Estimates, from a fitted model

ML-estimated high-frequency dielectric constant
Sr2Mg2Co12O22, 5.7
LiCsYb2Br8 (lithium cesium ytterbium bromide), 3.07
LiSbGeO5, 3.21
V0.85Al0.15O2 (vanadium aluminum oxide), 5.1
Ba2Nd12Ni2Te22 (barium neodymium nickel telluride), 11.8
CsLi2In2I9 (cesium lithium indium iodide), 3.85
Cd0.97Zn0.03O (cadmium zinc oxide), 5.3
Pr2V2S7Cl2, 6.6
Cd0.9Zn0.1As2 (cadmium zinc arsenide), 11.1
Al0.6336Sn0.0064In0.13Ga0.23N, 4.58
Ge0.5Sn0.5Bi2Te4, 34.9
Na3LaMnO12 (sodium lanthanum manganese oxide), 3.16
CeO3Pd, 7.5
Cs2Mo3WO12 (cesium molybdenum tungsten oxide), 3.99
Dy0.1O1.9Zr0.9 (space group Fm-3m, cubic), 4.87
RbRhN2C2, 4.32
La2MnCuO6 (lanthanum manganese copper oxide), 6.7
CrBiTeSe2, 16.8
KNbSiS5, 5.9
AuO6Tb3, 4.71
La0.8In0.2N (lanthanum indium nitride), 8.2
Li0.15Na0.85Cl, 2.39
In2CoSe4 (indium cobalt selenide), 7.4
Sb2NiSe4, 15.8
Cs2NaF3 (cesium sodium fluoride), 2.16
CoFe2S5 (cobalt iron sulfide), 13.6
Sn0.9824Se0.08Te0.92, 43.2
Co2OsO4 (cobalt osmium oxide), 7.6
S4FeAs2 (space group Fd-3m, cubic), 8.9
LiGaH8N4, 2.63
GaPSe4, 6.4
Cs3DyBr3Cl3, 2.67